Estimated by a model fitted to DFT

[surrogate HSE06] monoclinic HfO2, nearest-neighbour configuration of one Ni atom in an interstitial position and substitutional Y on the Hf site (remark: shallow levels aren't counted): energy of the 0/-1 transition above the valence band top = 3.54 eV